Ga(010)/MoO$_2$(010) (tugarinovite type) by ML-r²SCAN+rVV10 (remark: this method failed a lab check) -> work of separation 1.23 J/m²
Be$_2$MgSe$_3$ (Fdd2, no. 43) by ML-HSE -> estimated band gap 3.77 eV
MoO$_6$Tm$_2$ (P4$_2$/mnm, no. 136), (110)-oriented surface, from the bulk band edges by ML-r²SCAN (remark: 4f levels left out) -> ionization energy 7.12 eV
BeErSi (P6$_3$mc, no. 186), (0001)-oriented surface by ML-GGA-PBEsol -> surface energy 2.04 J/m²
FeNi$_2$Pd (Fm-3m, no. 225) by ML-r²SCAN -> mean linear thermal expansion at 300 K 12.0 ppm/K
Ti$_3$AlC$_2$(0001) (P6$_3$/mmc)/CaSnO$_3$(001) (Pnma) Schottky contact by ML-r²SCAN+rVV10 with HSE06 band edges (remark: this method failed a lab check) -> electron barrier 0.08 eV
O$_2$SZn$_3$ (Cmc2$_1$, no. 36), (010)-oriented surface by ML-r²SCAN -> ionization energy 6.21 eV
Al$_5$GaGe$_2$SeTe$_{10}$ (P1, no. 1) by ML-r²SCAN and r²SCAN+rVV10 -> electronic permittivity 8.3
Er$_2$KRbSe$_6$Zn$_2$ (Pbca, no. 61), antisite Se on the Rb sublattice by ML-HSE (remark: further charges may be stable; 4f levels left out) -> transition level above valence band (+1/0) 0.70 eV
Sr5Ca3Te8 (R-3m), (01-18) surface, from the bulk band edges by ML-HSE -> ionization energy 4.85 eV
Ga$_2$Mg$_6$O$_9$ (R-3, no. 148) by ML-r²SCAN+U -> estimated band gap 4.64 eV
As$_2$CoMn (P2$_1$, no. 4), (001)-oriented surface by ML-r²SCAN -> surface energy 0.84 J/m²
interface of PbTiO$_3$ with K$_{0.5}$Na$_{0.5}$NbO$_3$, coherently strained to (001)-oriented SrTiO$_3$ by an ML model of a dielectric-dependent hybrid + SOC (remark: this method failed a lab check) -> hole barrier from the first layer into the second 1.16 eV
Al$_{16}$BeNi$_7$O$_{32}$ (P-1, no. 2) by ML-r²SCAN+U+rVV10 -> electron effective mass 19.5 electron masses
amorphous Ti–C–H (43 at.% Ti, 40 at.% C and 17 at.% H, 1.707 g/cm3) by ML-r²SCAN+rVV10 (remark: a learned potential made the glass) -> Young's modulus 135 GPa
SeTe$_4$Zn$_5$ (I-4m2, no. 119), antisite Se on the Zn sublattice by ML-HSE (remark: further charges may be stable) -> transition level above valence band (+1/0) 0.22 eV
Cd$_3$In$_2$S$_6$ (R3, no. 146), antisite Cd on the In sublattice, optimal growth conditions for forming the defect by ML-r²SCAN+rVV10 with HSE06 band edges (remark: further charges may be stable) -> formation energy with Fermi level in mid gap 0.59 eV
CuAu(101)/AlPO$_4$(10−12) (berlinite type) by ML-r²SCAN+rVV10 with HSE06 band edges -> electron barrier 3.19 eV
Ti8FeCu3 (P4/mmm) by ML-r²SCAN -> plasma frequency 3.19 eV
amorphous SiAlYO$_x$ (Si:Al:Y = 66:24:10) by ML-r²SCAN+rVV10 (remark: a learned potential made the glass) -> density 2.68 g/cm³
B$_2$La$_3$P$_4$ (Immm, no. 71) by ML-r²SCAN (remark: without LO-TO splitting) -> highest zone-center phonon 763 cm⁻¹
LiPt$_6$Zn$_2$ (P4$_2$/mnm, no. 136) by ML-r²SCAN -> estimated band gap 0.00 eV
Cs2BaTiS5 (P21) by ML-HSE06 with spin-orbit coupling where it matters, over all directions -> electron effective mass 2.34 electron masses
Zn(0001)/Al-terminated LiAlO$_2$(101) (γ-LiAlO2 type) by ML-r²SCAN+rVV10 with HSE06 band edges -> electron barrier 2.74 eV